InMg$_2$NaS$_4$ (I-42m) | ML-r2SCAN shifted to the HSE06 gap | direct absorption onset at α = 1 μm⁻¹ 3.70 eV